Estimated by a model fitted to DFT

ML-estimated HSE06 predicts that a complex of Fe replacing an Al atom and an extra, interstitial Li atom in α-Al2O3 has a binding energy (positive if they attract) (Fe_Al(-2) + Li_i(+1) → Fe_Al–Li_i(-1)) of 1.64 eV.

ML-estimated HSE06 gives In at a Ce site beside F at an O site in fluorite CeO2 a binding energy (positive if they attract) (Fermi level at mid-gap) of 0.43 eV.

ML-predicted HSE06 predicts that a complex of a Mo_Sr substitution and a H_i interstitial in tetragonal SrTiO3 (space group I4/mcm) (remark: shallow levels aren't counted) has a distance of the +3/+2 level below the conduction band of 0.94 eV.

ML-predicted HSE06 predicts that the O_Zr-Y_Hf complex in Hf0.5Zr0.5O2 in hafnia's polar orthorhombic form, with Hf and Zr in alternate (001) planes (remark: shallow levels aren't counted) has a E(-3/-4) − E_VBM of 4.32 eV.

ML-predicted HSE06 gives the C_O substitutional defect paired with the Y_La substitutional defect at nearest-neighbour distance in hexagonal La2O3 a stabilization energy of the pair in C_O(+2) + Y_La(0) → C_O–Y_La(+2) of 0.53 eV.

ML-predicted HSE06 predicts that the +2 state of the Fe interstitial in HfSiO4 (zircon-type) has a migration energy of 0.56 eV.

ML-HSE06 predicts that Nb on the Sc site next to a N atom at an interstitial site in cubic Sc2O3 (remark: shallow levels aren't counted) has a transition level above valence band (-1/-2) of 4.83 eV.

estimated r2SCAN gives Ta(C) diffusing via V(C) in TiC (rock-salt) a long-range migration barrier of 5.2 eV.

ML-HSE06 gives Zn in interstitial configuration [+1] in Si2N2O (orthorhombic) an activation energy for migration of 0.4 eV.

estimated HSE06 predicts that Lu on the Hf site next to S in place of one O atom in polar orthorhombic HfO2 has a stabilization energy of the pair in Lu_Hf(-1) + S_O(-1) → Lu_Hf–S_O(-2) of 0.03 eV.

ML-estimated r2SCAN predicts that diffusing Mn interstitials [0] in InGaAs2 (ordered zinc-blende) has a rate-limiting migration barrier of 0.35 eV.

ML-predicted HSE06 predicts that P on the Ga sublattice in the first coordination shell of O on the N sublattice in wurtzite GaN (space group P63mc) has a binding energy (positive if they attract) (between neutral defects) of 0.97 eV.

ML-r2SCAN predicts that migration of interstitial W in GaAs (space group F-43m) (zinc-blende, charge +1) has an energy barrier for diffusion (excluding formation) of 1 eV.

estimated HSE06 predicts that the nearest-neighbour pair of substitutional Na on the W site and O occupying one S site in 2H-WS2 (space group P63/mmc) has a fixed-charge binding energy (q = -2) of 0.98 eV.

ML-r2SCAN gives Se substituting O and migrating via a O vacancy in the +2 charge state in In2O3 (space group Ia-3) (bixbyite) a migration barrier of 2.33 eV.

surrogate HSE06 gives C substituting for S in the first coordination shell of Mn at a site normally held by Zn in zinc-blende ZnS (space group F-43m) (remark: shallow levels aren't counted) a position of the 0/-1 level above the VBM of 1.1 eV.

surrogate HSE06 gives Fe on Y's site next to Hf on Y's site in cubic Y2O3 (remark: shallow levels aren't counted) a thermodynamic charge transition level (-1/-2) from the valence band of 5.42 eV.

ML-estimated r2SCAN predicts that I migration by the vacancy mechanism in Si3N4 (space group P63/m) (β-phase, on N's site, paired with a vacancy of N, charge +3) has a migration enthalpy of 5.07 eV.

estimated HSE06 predicts that Mg on the Ge sublattice as a nearest neighbour of the In_Ge substitutional defect in rutile GeO2 has a binding energy (positive if they attract) (Fermi level at mid-gap) of -0.84 eV.

ML-predicted HSE06 gives the Nb_Ti-S_O complex in anatase TiO2 (space group I41/amd) (remark: shallow levels aren't counted) an energy of the +3/+1 transition above the valence band top of 2.1 eV.

ML-HSE06 predicts that an empty Si lattice site paired with the Ge_Si substitutional defect at nearest-neighbour distance in silicon has a binding energy (positive if they attract) (Ge_Si(0) + v_Si(-2) → Ge_Si–v_Si(-2)) of 0.39 eV.

surrogate HSE06 gives the C_Zr-V_Si complex in ZrSiO4 (space group I41/amd) (remark: shallow levels aren't counted) a ε(-1/-4) referenced to the valence band edge of 2.97 eV.

ML-estimated HSE06 gives the Li_Zr-P_Zr pair in monoclinic ZrO2 (remark: shallow levels aren't counted) a ε(-2/-4) − E_V of 4.66 eV.

ML-estimated HSE06 predicts that O substituting for C directly beside one Ga atom in place of a host C atom in diamond (remark: shallow levels aren't counted) has a depth of the -1/-2 level below the CBM of 0.47 eV.